Machine-learning estimates, not calculations

surrogate r²SCAN+rVV10 gives C2/m Pt3Si(11-1) on Pm-3m PrHg(111) a work of separation of 3.48 J/m². surrogate r²SCAN+rVV10 predicts that Fm-3m Ca(110) on I-4 Ni3P(101) has a work of separation of 2.72 J/m².